Estimated by a model fitted to DFT

With estimated HSE, we obtain for a pair made of a substitutional Ag impurity at the C site and a substitutional vanadium impurity at the Si site in 4H-silicon carbide a binding energy (positive if they attract) (Fermi level at mid-gap) of 1.79 eV.

With surrogate r2SCAN, we obtain for vacancy-assisted Y on B sites (with V_B) with charge -1 in BAs (zinc-blende) a migration energy of 3.84 eV.

With ML-predicted HSE06, we obtain for the Ba_C-Se_C pair in diamond an equilibrium binding energy at the conduction band's bottom of 2.05 eV.

Calculations on a nearest-neighbor pair of a Ga_i interstitial and a F atom at an interstitial site in monoclinic Ga2O3 with estimated HSE06 yield a stabilization energy of the pair in F_i(0) + Ga_i(+3) → F_i–Ga_i(+3) of 0.38 eV.

Calculations on the nearest-neighbour configuration of Be occupying one B site and Ca at a site normally held by B in bulk hexagonal BN with ML-HSE06 yield a stabilization energy of the pair in Be_B(0) + Ca_B(+1) → Be_B–Ca_B(+1) of 1.7 eV.

With ML-estimated HSE06, we obtain for interstitial Cr and substitutional Cl on the Te site side by side in sphalerite ZnTe (remark: shallow levels aren't counted) a ε(+2/+1) above the valence band maximum of 0.42 eV.

With ML-estimated HSE06, we obtain for a vacancy on the O sublattice paired with an interstitial Li atom at nearest-neighbour distance in wurtzite ZnO a binding energy (positive if they attract) (between neutral defects) of 0.1 eV.

With ML-estimated HSE06, we obtain for the Ga_Zn-V_Se pair in zinc-blende ZnSe (space group F-43m) a neutral-state association energy of 0.69 eV.